Estimates from a network trained on simulations for possibly hypothetical materials (not calculations)

## LaIr2SiC [Cmcm]
ML-r2SCAN results
B: 192 GPa

## LaTi12AlCr2Ir10 [P-6]
ML-r2SCAN results
B: 191 GPa

## Sr3NiTa2O9 [P-3m1]
ML-r2SCAN+U results
B: 164 GPa

## WMn2GeN [P4/mbm]
ML-r2SCAN results
B: 155 GPa

## In4Rh3 [I-43d]
ML-r2SCAN results
B: 129 GPa

## HgPtF6 [R-3]
ML-r2SCAN+U results
B: 33 GPa

## MgZnGe8Te12 [P2]
ML-r2SCAN results
B: 28 GPa

## BaVSe3 [C222_1]
ML-r2SCAN+rVV10 results
B: 41 GPa

## Ba2PdPt3Zn4 [P-4m2]
ML-r2SCAN results
B: 84 GPa

## HfCoNiGa [F-43m]
ML-r2SCAN results
B: 171 GPa

## sodium manganese pyrophosphate (Na2MnP2O7) [P-1]
ML-r2SCAN+U results
B: 55 GPa

## Ta6Ni5Zn [Immm]
ML-r2SCAN results
B: 215 GPa

## CuMg14NiSe16 [P4/mmm]
ML-r2SCAN+U results
B: 69 GPa

## Ba4Mg3Al5 [P6_3/mmc]
ML-r2SCAN results
B: 32 GPa

## Sn3S4 [R-3m]
ML-r2SCAN+rVV10 results
B: 37 GPa

## VCo2Al3 [P4/mmm]
ML-r2SCAN results
B: 146 GPa

## Ca2CrF6 [P2_1/c]
ML-r2SCAN+U results
B: 45 GPa

## La8ZnSi2 [C2/m]
ML-r2SCAN results
B: 36 GPa

## Sc4Mn3NiGe8 [P-3c1]
ML-r2SCAN results
B: 93 GPa

## GdCuOTe [P4/nmm]
ML-r2SCAN results
B: 77 GPa

## BaCaPdGa [R3m]
ML-r2SCAN+rVV10 results
B: 21 GPa

## Ba2InGa2 [C2/c]
ML-r2SCAN results
B: 29 GPa

## Mg2Rh4SnGe3 [P-4m2]
ML-r2SCAN results
B: 133 GPa

## antiperovskite CoNi3N
ML-r2SCAN results
B: 225 GPa